tetragonal La-Ga-Co-Ag compound La₃Ga₆Co₄Ag₄ (P4/nmm) by ML-DFT-r2SCAN -> width of hyperbolic range 0.000 eV
Mg4La2In (R-3m) by ML-DFT-r2SCAN -> width of hyperbolic range 0.000 eV
La6Sc3SnP10 (P-6) by ML-DFT-r2SCAN -> width of hyperbolic range 0.139 eV
monoclinic Cu-Au-Zn compound CuAu₃Zn (C2/m) by ML-DFT-r2SCAN -> width of hyperbolic range 0.000 eV
rhombohedral hafnium iron germanide Hf₂Fe₃Ge (R3̄m) by ML-DFT-r2SCAN -> width of hyperbolic range 0.000 eV
MgLi6Al5 (Immm) by ML-DFT-r2SCAN -> width of hyperbolic range 0.000 eV
Ti4Rh5Ga (P4/mmm) by ML-DFT-r2SCAN -> width of hyperbolic range 0.000 eV
trigonal Ba-Au-Cu-Sn compound BaAu₂Cu₂Sn (P3̄m1) by ML-DFT-r2SCAN -> width of hyperbolic range 0.216 eV
rhombohedral Ba-Mo-Ir compound Ba₃MoIr₈ (R3m) by ML-DFT-r2SCAN -> width of hyperbolic range 0.000 eV
rhombohedral silver nickel germanide Ag₂Ni₂Ge (R3̄m) by ML-r2SCAN+rVV10 -> width of hyperbolic range 0.000 eV
tetragonal Sc-Ni-Au-Al compound ScNiAuAl (P4mm) by ML-DFT-r2SCAN -> width of hyperbolic range 0.000 eV
hexagonal Nb-Bi-Sn compound Nb₂BiSn (P6₃/mmc) by ML-DFT-r2SCAN -> width of hyperbolic range 0.000 eV
Zr2ZnAl (Amm2) by ML-DFT-r2SCAN -> width of hyperbolic range 0.000 eV
trigonal Ca₆Be₈Zn₃Si₄Ni₉ (P3̄1m) by ML-DFT-r2SCAN -> width of hyperbolic range 0.000 eV
tetragonal Bi-Zn-In compound Bi₂Zn₁₅In₂ (I4̄) by ML-DFT-r2SCAN -> width of hyperbolic range 0.000 eV
tetragonal Y-Pd-Cu compound YPd₃Cu₄ (I4/mmm) by ML-DFT-r2SCAN -> width of hyperbolic range 0.000 eV